A fitted model's guesses.

CuS3SnY (P2/m), neutral sulfur monovacancy (V(S)), S-rich
functional: ML-r²SCAN
energy of formation: 3.10 eV

cubic Mn$_{4}$Fe$_{4}$Pd$_{4}$PSi$_{3}$ (P$\bar{4}$3m), neutral Fe vacancy defect (Vac$_{Fe}$), under iron-rich conditions
functional: ML-r²SCAN
energy of formation: -0.15 eV